Calculated results with some random noise added

Task: estimate the approximate HSE06 result for a complex of the Nb-on-Hf substitution and Sr on the Hf sublattice at nearest-neighbour separation in monoclinic HfO2.
Answer: -1/-2 level, VBM-referenced 4.15 eV

Task: estimate the approximate HSE06 result for the As_Si-S_C complex in 4H-SiC.
Answer: location of ε(+2/+1) above the valence band edge 1.12 eV

Task: estimate the approximate HSE06 result for substitutional Zn on the Ga site paired with the Mg-on-Ga substitution at nearest-neighbour distance in β-Ga2O3.
Answer: position of the 0/-1 level above the VBM 0.38 eV

Q: What does approximate HSE06 give for N on O's site next to Sr on Hf's site in HfZrO4 in Pc (an ordered alloy)?
A: The transition level for +2/+1 relative to the VBM is 1.72 eV.

Task: estimate the approximate HSE06 result for the H_i-H_i complex in rock-salt MgO.
Answer: ε(0/-2) − E_V 6.34 eV

Q: What does approximate HSE06 give for Ge replacing a Zr atom in baddeleyite (ZrO2)?
A: The ε(0/-2) − E_V is 3.45 eV.

Q: What does approximate HSE06 give for a nearest-neighbor pair of Li substituting for Al and substitutional Li on the Al sublattice in wurtzite AlN (remark: Li_Al–Li_Al can rearrange into a lower defect)?
A: The -1/-2 charge-state transition energy above the VBM is 1.46 eV.

Task: estimate the approximate HSE06 result for the 1NN complex of the S-on-O substitution with one K atom in an interstitial position in alpha-quartz SiO2 in P3221 (remark: S_O–K_i(+1) is lower with its parts further apart; the host may rearrange around S_O–K_i(-1)).
Answer: transition level above valence band (+1/-1) 5.75 eV

Q: What does approximate HSE06 give for a complex of Ge at an Al site and Mg replacing an Al atom in α-Al2O3 in R-3c (remark: some electrons of Ge_Al–Mg_Al(-3) may be the host's own; some electrons of Ge_Al–Mg_Al(-4) may be the host's own)?
A: The ε(-3/-4) referenced to the valence band edge is 7.69 eV.